These calculated values have been blurred a little, so none is exact

baddeleyite-type HfO2, C_O-Va_O pair
functional: approximate hybrid DFT (HSE06)
remark: C_O–v_O(+8) may not be converged; C_O–v_O(+6) may not be converged
(8+/6+) defect level above the top of the valence band: 1.37 eV